Machine-learning estimates for materials that may not exist

| Formula | Space group | System | Method | Result |
|---|---|---|---|---|
| zirconium trisulfide (001) with a zinc telluride (110) overlayer | - | - | ML-r2SCAN+rVV10 | interfacial dipole energy 0.05 eV |
| Ca(111) on SiO2(100) (rutile structure) | - | - | ML-r2SCAN+rVV10 | metal–substrate distance 1.96 Å |
| Pd$_{3}$Pt$_{3}$Ga$_{2}$ | Pmmm | - | ML-DFT-r2SCAN | lowest unscreened intraband plasma energy over electric-field directions 4.31 eV |
| Na$_{3}$TaTe$_{4}$ | Pmn2$_{1}$ | - | ML-r2SCAN+rVV10 | hole mass parallel to the c-axis 1.21 m0 |
| LaPdSb2 | P4/nmm | (001) surface | ML-r2SCAN+rVV10 | scalar surface stress ½ Tr f (positive if tensile) 0.27 N/m |
| Ti$_{15}$BaSe$_{24}$ | P1 | - | ML-r2SCAN+U shifted to the HSE06 gap | Δn at 589 nm 0.46 |
| Ti$_{2}$MnFeP$_{2}$ | Pmmn | - | ML-DFT-r2SCAN | ρλ 29.1 ×10⁻¹⁶ Ω m² |
| CaAu$_{2}$(SeO$_{4}$)$_{4}$ | C2/m | temperature: 300 K | ML-DFT-r2SCAN | lattice contribution to the thermal diffusivity 0.98 mm²/s |
| Ba$_{4}$OS$_{3}$ | C2/m | temperature: 300 K | ML-r2SCAN+rVV10 | lattice thermal conductivity along the c axis 2.16 W/m·K |
| Ca$_{2}$SF$_{2}$ | P-3m1 | - | ML-r2SCAN with spin–orbit coupling | CB spin splitting 0.0 meV |
| GaSi$_{10}$Ni$_{12}$Pt | Amm2 | - | ML-DFT-r2SCAN | average interband ε₂ between 800 and 2500 nm 22.7 |
| Ba$_{2}$Zr$_{7}$Sn$_{6}$WO$_{24}$ | P-1 | - | ML-DFT-r2SCAN | volume 15.3 Å³ per atom |